Values estimated by a neural network for real and hypothetical materials

Compound; Symmetry; Case; Method; Remark; Result
AlGaN (Al fraction 0.375)/In0.0625Al0.1875Ga0.75N heterostructure (substrate: In0.25Ga0.75N(0001)); -; -; ML-HSE06 + SOC; this method failed a lab check; hole barrier from the first layer into the second -0.08 eV
hexagonal TcSb; #194; -; ML-r2SCAN meta-GGA; -; shear modulus 62 GPa
triclinic C22H26Hg2Br8O18; #2; -; ML-r2SCAN+rVV10; -; electron effective mass 5.1 m_e
K2Al2Si3O10·2H2O; Fdd2; -; ML-r2SCAN meta-GGA; without LO-TO splitting; highest zone-center phonon 3618 cm-1
hexagonal CaPd2Ni3 (11-21) surface; #191; -; ML-r2SCAN meta-GGA; -; surface energy 1.57 J/m2
amorphous Si72Hf28 oxide; -; -; ML-r2SCAN meta-GGA; a learned potential made the glass; static dielectric constant 6.11
monoclinic NiPd3Ga4; #11; neutral missing palladium atom, under palladium-rich conditions; ML-r2SCAN meta-GGA; -; formation energy 1.38 eV
4H-SiC channel with a Si0.8Ho0.2O1.9 dielectric; -; -; ML-r2SCAN with hybrid band edges; "a learned potential made the glass; this method failed a lab check; 4f levels left out"; electron barrier 2.35 eV
CaZrO3/LaAlO3 on SrTiO3(001); -; -; an ML model of a dielectric-dependent hybrid + SOC; this method failed a lab check; hole barrier from the first layer into the second -0.41 eV
orthorhombic O5Ga6; #71; (Ga_O + O_Ga) defect complex, charge: 0; ML-r2SCAN meta-GGA; -; energy to exchange two nearby atoms 3.40 eV
monolayer InSe on Hf(0001); -; -; ML-r2SCAN+rVV10 with HSE06 band edges; this method failed a lab check; electron barrier 0.98 eV
Ba0.5Ca0.5Sn0.75Ti0.25O3/SrSnO3 heterostructure (substrate: CaHf0.25Ti0.75O3(001)); -; -; an ML model of a dielectric-dependent hybrid + SOC; this method failed a lab check; electron barrier from the first layer into the second -0.68 eV
amorphous Ge37Sn4Te59; -; -; ML-r2SCAN+rVV10; a learned potential made the glass; density 5.55 g/cm³
Ag2AsO4; Fd-3m; -; ML-r2SCAN meta-GGA; -; shear modulus 21.4 GPa
rhombohedral Sr3CoScO6; #167; -; ML-r2SCAN+U; without LO-TO splitting; highest zone-center phonon 602 cm-1
orthorhombic GaFe5Ni12Ge2; #51; -; ML-r2SCAN meta-GGA; -; formation energy -0.16 eV/atom